Machine-learning estimates, not calculations

Mn hopping between interstitial positions in β-Ga2O3 [C2/m] (q=+4) was studied in ML-predicted r2SCAN meta-GGA, where its migration barrier equals 1.24 eV.

Within surrogate HSE06 hybrid DFT, F on N's site next to Sn on B's site in h-BN [P63/mmc] is found to have a binding energy of the complex (energy cost of separating the pair) for F_N^0 + Sn_B^0 ⇌ (F_N–Sn_B)^0 of 3.8 eV.

Within ML-HSE06 hybrid DFT, the Fe_i–Te_N center in wurtzite GaN is found to have a binding energy of the complex (energy cost of separating the pair) for neutral defects of 0.27 eV.

As hopping between interstitial positions in orthorhombic YF3 [Pnma] (q=+1) was studied in estimated HSE06 hybrid DFT, where its migration barrier equals 1.01 eV.

Within estimated HSE06 hybrid DFT, the Sc_Hf–Fe_Hf center in monoclinic HfO2 [P2_1/c] is found to have a binding energy of the complex (energy cost of separating the pair) for Fermi level in the middle of the gap of -0.17 eV.

Within surrogate r2SCAN meta-GGA, Ti hopping between interstitial positions in wurtzite BeO [P6_3mc] (q=+2) is found to have a migration barrier of 1.52 eV.

Within surrogate HSE06 hybrid DFT, the V_C–Ta_C center in 4H-SiC [P6_3mc] is found to have a binding energy of the complex (energy cost of separating the pair) for Fermi level at the conduction band minimum of 2.9 eV.

Within surrogate HSE06 hybrid DFT, the Mn_i–F_i center in zincblende GaAs [F-43m] is found to have a binding energy of the complex (energy cost of separating the pair) for F_i^-1 + Mn_i^+1 ⇌ (F_i–Mn_i)^0 of 0.71 eV.

Within surrogate HSE06 hybrid DFT, the Ga_Sn–C_O center in rutile SnO2 (remark: shallow levels aren't counted) is found to have a (+3/+5) charge transition level below the CBM of 1.28 eV.

The Mg_W–F_Se center in 2H-WSe2 was studied in surrogate HSE06 hybrid DFT, where its binding energy of the complex (energy cost of separating the pair) for neutral defects equals 2.37 eV.

Within ML-estimated HSE06 hybrid DFT, Be on Si's site next to O on Si's site in α-quartz SiO2 [P3221] is found to have a binding energy of the complex (energy cost of separating the pair) for Be_Si^-1 + O_Si^0 ⇌ (Be_Si–O_Si)^-1 of 2.24 eV.

Within ML-predicted HSE06 hybrid DFT, the Hf_In–B_Ga center in InGaZnO4 [P2/m] (long-range-ordered alloy) is found to have a binding energy of the complex (energy cost of separating the pair) for neutral defects of 0.11 eV.

Within ML-estimated r2SCAN meta-GGA, H hopping between interstitial positions in zincblende InP [F-43m] (q=-1) is found to have a migration barrier of 1.08 eV.

C migration by the vacancy mechanism in Rh [Fm-3m] (fcc, on Rh's site, paired with a vacancy of Rh) was studied in estimated r2SCAN meta-GGA, where its migration barrier equals 1.18 eV.

Within ML-estimated HSE06 hybrid DFT, the Al_i–Ge_Al center in wurtzite AlN [P6_3mc] is found to have a binding energy of the complex (energy cost of separating the pair) for Fermi level in the middle of the gap of -0.66 eV.

Within ML-estimated r2SCAN meta-GGA, Br migration by the interstitial mechanism in ZnTe [F-43m] (zinc-blende, charge +1) is found to have a migration barrier of 0.87 eV.